Estimates for ideal, clean interfaces

Task: estimate the ML-predicted r2SCAN+rVV10 result for tetragonal MoO$_{2}$(100) on top of AuZn(100).
Answer: work of separation 1.46 J/m²

Task: estimate the ML-predicted r2SCAN+rVV10 result for Ti$_{3}$Se$_{4}$(10-10) on top of Nb$_{5}$Si$_{3}$(101).
Answer: work of separation 2.18 J/m²